Rough figures, taken from calculations and perturbed at random

According to approximate HSE06, the Cr interstitial in charge state +3 in monoclinic ZrO2 (unpaired electrons: 3) has a hopping barrier for long-range diffusion (along [1 0 1]) of 2.33 eV.

At the approximate HSE06 level, a single O interstitial as a nearest neighbour of the O_i defect in monoclinic HfO2 shows a stabilization energy of the pair in O_i(+1) + O_i(+1) → O_i–O_i(+2) of 0.38 eV.

At the approximate HSE06 level, one B atom in place of a host Si atom paired with the Si vacancy at nearest-neighbour distance in 3C-SiC (remark: B_Si–v_Si can rearrange into a lower defect) shows a -1/-2 level relative to the VBM of 2.11 eV.

At the approximate HSE06 level, the nearest-neighbour configuration of a single Si atom replacing In and the F_i defect in bixbyite In2O3 (remark: the host may rearrange around Si_In–F_i(+1); Si_In–F_i(0) is lower with its parts further apart; Si_In–F_i can rearrange into a lower defect) shows a transition level above valence band (+1/0) of 1.99 eV.

At the approximate HSE06 level, C on B's site next to O on N's site in cubic BN shows a binding energy of the complex formed via C_B(-1) + O_N(+1) → C_B–O_N(0) of 2.68 eV.

At the approximate HSE06 level, one N atom in an interstitial position as a nearest neighbour of substitutional Si on the Ga site in wurtzite GaN (P63mc) shows a +1/0 ionization level above the VBM of 2.03 eV.

At the approximate r2SCAN level, Cl_i in charge state -1 in ZnSe (F-43m) (zinc-blende) shows a kinetic barrier to long-range diffusion (in all three dimensions) of 0.83 eV.

According to approximate HSE06, a nearest-neighbor pair of substitutional Si on the Sc sublattice and a Si_Sc substitution in C-type Sc2O3 has a 0/-2 level relative to the VBM of 5 eV.